Properties predicted by machine learning for possibly hypothetical materials (not simulated directly):

With ML-r²SCAN, we obtain for Al₀.₂₅Si₀.₂₃Te₀.₅₂ glass (remark: a learned potential made the glass) a static relative permittivity of 11.8.
Calculations on Ta₀.₉₈Ge₀.₀₂O₂.₄₉ glass with ML-r²SCAN (remark: a learned potential made the glass) yield a static relative permittivity of 19.1.
With ML-r²SCAN, we obtain for La₀.₅₈Sn₀.₄₂O₁.₇₁ glass (remark: a learned potential made the glass) a static relative permittivity of 20.2.
With ML-r²SCAN, we obtain for aluminum silicon hafnium oxynitride glass (Si/(Al+Si+Hf) = 0.12, Hf/(Al+Si+Hf) = 0.1, N/(N+O) = 0.62) (remark: a learned potential made the glass) a static relative permittivity of 11.1.
With ML-r²SCAN, we obtain for silicon zirconium zinc oxynitride glass (Zr/(Si+Zr+Zn) = 0.18, Zn/(Si+Zr+Zn) = 0.16, N/(N+O) = 0.28) (remark: a learned potential made the glass) a static relative permittivity of 8.9.
Calculations on Pb₀.₇₉Si₀.₂₁O₁.₂₁ glass with ML-r²SCAN (remark: a learned potential made the glass) yield a static relative permittivity of 17.6.
With ML-r²SCAN, we obtain for amorphous Si89Mo11 oxynitride with 11% N (remark: a learned potential made the glass) a static relative permittivity of 4.94.
Calculations on amorphous 26.8Y2O3·33.6TiO2·32.2SiO2·7.4P2O5 with ML-r²SCAN (remark: a learned potential made the glass) yield a static relative permittivity of 13.8.